Surrogate-model predictions

{"compound": "α-SnO", "space_group": "#129", "system": "boron–potassium complex (B_Sn–K_Sn)", "method": "ML-predicted HSE06", "pairing energy (Fermi energy at the conduction band edge, energy cost of separating the pair) [eV]": 0.4}
{"compound": "bixbyite In2O3", "space_group": "#206", "system": "potassium–fluorine complex (K_In–F_i)", "method": "ML-predicted HSE06", "pairing energy (Fermi level at the host's own trapped hole's level, energy cost of separating the pair) [eV]": 0.87}